Surrogate-model predictions

surrogate r²SCAN+rVV10 gives B2 VTc(111)/hexagonal PdTe(10-10) a separation work of 3.05 J m⁻².